## film of crystalline HfMoC2 on a-HfO2, with 7 O/nm² at the interface
ML-DFT (r2SCAN) results
remark: a learned potential made the glass
unrelaxed interfacial separation energy per unit area: 3.08 J m-2